Compound  Space group  Case  Method  Remark  Result
rhombohedral calcium titanium trioxide (CaTiO3)  R3m, no. 160  vacant Ti site (Va_Ti), in the growth regime where the defect forms most readily  ML-r2SCAN with HSE06 band edges  further charges may be stable  defect formation energy E^f for a mid-gap Fermi level 3.05 eV
Na3V3O8  Cmce  (010) surface, from the bulk band edges  ML-HSE  -  ionization potential (IP) 5.12 eV
tetragonal Zn4BeS5  I-4m2, no. 119  S-site N (N_S)  ML-r2SCAN with HSE06 band edges  further charges may be stable  (0/−) thermodynamic transition level above the valence band edge 0.31 eV
La2Ni3/AlAs(001) interface  -  -  ML-r²SCAN  -  interfacial energy -1.17 J m⁻²
a-ZrO2 covered by TiNb  -  -  ML-r²SCAN  a learned potential made the glass; this method failed a lab check  effective work function (EWF) 3.82 eV
orthorhombic Ta5Nb10Te5W4  C222, no. 21  -  ML-r²SCAN  -  formation energy -0.19 eV/atom
SrZrO3/La0.5Bi0.5ScO3 on Ba0.5Ca0.5HfO3(001)  -  -  an ML model of a dielectric-dependent hybrid + spin-orbit coupling  this method failed a lab check  valence band offset of SrZrO3 with respect to La0.5Bi0.5ScO3 -1.21 eV
arsenic in copper at 750 K  -  -  ML-r²SCAN  -  grain boundary segregation free energy -0.59 eV
Nb3Sc on amorphous ZrO2  -  -  ML-r²SCAN  a learned potential made the glass; this method failed a lab check  effective work function (EWF) 3.71 eV
rhombohedral GdAlCO  R-3m, no. 166  (11-23) facet  ML-r²SCAN  -  ionization potential (IP) 3.37 eV
LiGa3P2S2  P-4m2  -  ML-r2SCAN, without spin-orbit coupling, averaged at 300 K, over all directions  -  mean hole effective mass m_h* 0.70 m₀
Fm-3m Ca(111) on Pnma ZrPtGe(101)  -  -  ML-r2SCAN+rVV10  this method failed a lab check  interfacial work of separation 2.28 J m⁻²
non-crystalline GaS3  -  -  ML-r2SCAN+D3  a learned potential made the glass  formation energy -0.31 eV/atom
monoclinic Ce2TaWN6  P21/c, no. 14  (11-3) facet  ML-r²SCAN  -  work function Φ 3.83 eV
triclinic Ba2Pt6RhAs  P-1, no. 2  -  ML-r²SCAN  -  formation energy -0.62 eV/atom
non-crystalline Ta–Zr–O (24.8 at.% Ta, 4.4 at.% Zr and 70.8 at.% O)  -  -  ML-r2SCAN+rVV10  a learned potential made the glass  formation energy -3.11 eV/atom
monoclinic RbYb(WO4)2  P2/c, no. 13  -  ML-r²SCAN  -  m_h* 10.9 m₀
hexagonal SmIrIn  P-62m, no. 189  neutral vacant In site (Va_In), in the indium-rich limit  ML-r²SCAN  -  defect formation enthalpy ΔH_f 2.23 eV
orthorhombic YGeGa  Cmcm, no. 63  (111) facet  ML-r²SCAN  -  surface energy 0.91 J m⁻²
cubic Rh2HfSn  Fm-3m, no. 225  Hf/Sn site exchange, charge: 0  ML-r²SCAN  -  formation energy of a close antisite pair 1.17 eV
V4H9O3NbS  P212121  -  ML-r2SCAN+rVV10  -  m_h* 7.9 m₀
non-crystalline La–Hf–Si–O (23.5 at.% La, 12.3 at.% Hf, 1.5 at.% Si and 62.8 at.% O)  -  -  ML-r²SCAN  a learned potential made the glass  ε_s 22.9
CrAg3W2O9  P-42m  -  ML-r²SCAN  -  bulk modulus K 167 GPa
bilayer AlSiSe3  -  -  ML-r2SCAN+rVV10  this method failed a lab check  work of adhesion 0.246 J m⁻²